Neural-network predictions for known or invented materials (not simulated directly):

When orthorhombic CaPbSnGe(1 5 1) surface [Cmcm] is calculated with ML-r²SCAN, the surface energy σ is 0.4 J/m².
When the (100) surface of ZnNiP2S6 [P21/c] is calculated with ML-r2SCAN+rVV10, the surface energy σ is 0.3 J/m².
We ran ML-r2SCAN+rVV10 on triclinic Ba<sub>2</sub>Ca<sub>2</sub>SnBi<sub>6</sub>SbPt<sub>8</sub>(-2 1 2) surface [P1] and found that its surface energy σ is 0.8 J/m².
We ran ML-r²SCAN on tetragonal RhIr<sub>3</sub>Si<sub>2</sub>(1 1 2) surface [P-4m2] and found that its surface energy σ is 2.2 J/m².
When the (01-11) surface of Th2N2S [P-3m1] is calculated with ML-r²SCAN, the surface energy σ is 0.9 J/m².
When triclinic NaBe<sub>15</sub>Ni<sub>2</sub>Pt<sub>5</sub>(1 0 0) surface [P1] is calculated with ML-r²SCAN, the surface energy σ is 1.7 J/m².
We ran ML-r²SCAN on monoclinic Hg<sub>18</sub>Cd<sub>5</sub>GeTe<sub>24</sub>(1 1 0) surface [P2] and found that its surface energy σ is 0.2 J/m².
We ran ML-r²SCAN on the (11-20) surface of Ni8Al2Zn [P321] and found that its surface energy σ is 2.2 J/m².
When monoclinic Ca<sub>3</sub>RhBi<sub>3</sub>(0 1 0) surface [P2<sub>1</sub>/m] is calculated with ML-r²SCAN, the surface energy σ is 0.5 J/m².
We ran ML-r²SCAN on the (20-1) surface of CrMnFe6 [C2/m] and found that its surface energy σ is 2.4 J/m².
We ran ML-r²SCAN on the (20-23) surface of PdReN2 [P63/mmc] and found that its surface energy σ is 2.5 J/m².
We ran ML-r2SCAN+rVV10 on the (211) surface of Ca3ZrO5 [I4/mcm] and found that its surface energy σ is 1.1 J/m².
We ran ML-r²SCAN on hexagonal CsMgCd(20-21) surface [P-62m] and found that its surface energy σ is 0.2 J/m².
We ran ML-LDA on monoclinic MgGa<sub>2</sub>GeO<sub>6</sub>(0 1 0) surface [P2<sub>1</sub>/c] and found that its surface energy σ is 1.3 J/m².
We ran ML-r²SCAN on the (332) surface of Li4Be3B3 [Im-3m] and found that its surface energy σ is 0.6 J/m².
We ran ML-r²SCAN on monoclinic HoMg<sub>2</sub>Sc<sub>5</sub>C<sub>6</sub>(0 0 1) surface [Pm] and found that its surface energy σ is 1.1 J/m².
When the (01-12) surface of BaAg2MnP2O8 [P-3] is calculated with ML-r2SCAN+U, the surface energy σ is 0.6 J/m².
We ran ML-r2SCAN+rVV10 on the (101) surface of As4SnSb2S [I-42m] and found that its surface energy σ is 0.4 J/m².
We ran ML-r²SCAN on the (111) surface of ScTiRu2 [Fm-3m] and found that its surface energy σ is 2.6 J/m².
When orthorhombic InLuO<sub>3</sub>(0 2 1) surface [Pnma] is calculated with ML-r²SCAN, the surface energy σ is 1.4 J/m².
We ran ML-r2SCAN+rVV10 on olivine lithium magnesium phosphate(1 0 1) surface and found that its surface energy σ is 1.1 J/m².
We ran ML-r²SCAN on orthorhombic ScPdAl<sub>4</sub>(0 1 0) surface [Cmcm] and found that its surface energy σ is 1.4 J/m².
When trigonal ordered Hf<sub>0.25</sub>Zr<sub>0.75</sub>As(10-10) surface [P3m1] is calculated with ML-r²SCAN, the surface energy σ is 1.2 J/m².
We ran ML-r²SCAN on the (110) surface of Ni2MnSi [Fm-3m] and found that its surface energy σ is 1.6 J/m².
When triclinic KTlIn<sub>2</sub>Te<sub>3</sub>(1 0 -1) surface [P1] is calculated with ML-r2SCAN+rVV10, the surface energy σ is 0.3 J/m².
We ran ML-r2SCAN+rVV10 on monoclinic ZrNb<sub>2</sub>(3 0 1) surface [P2<sub>1</sub>/m] and found that its surface energy σ is 2.3 J/m².
When the (100) surface of Cu2ZnSiS4 [Pmn21] is calculated with ML-r²SCAN, the surface energy σ is 0.4 J/m².
When tetragonal LaCu<sub>2</sub>Ga<sub>2</sub>(0 0 1) surface [I4/mmm] is calculated with ML-r2SCAN+rVV10, the surface energy σ is 1.5 J/m².
We ran ML-r²SCAN on cubic Rb<sub>2</sub>Mg<sub>2</sub>W<sub>3</sub>O<sub>12</sub>(2 1 1) surface [P2<sub>1</sub>3] and found that its surface energy σ is 0.6 J/m².
When the (131) surface of Ge3IrPd [C2/m] is calculated with ML-r²SCAN, the surface energy σ is 1.1 J/m².
We ran ML-r2SCAN+rVV10 on hexagonal CsC<sub>3</sub>Te<sub>3</sub>(10-10) surface [P6<sub>3</sub>/m] and found that its surface energy σ is 0.2 J/m².
We ran ML-r²SCAN on cubic Mn<sub>3</sub>Pt(2 2 1) surface [Pm-3n] and found that its surface energy σ is 1.8 J/m².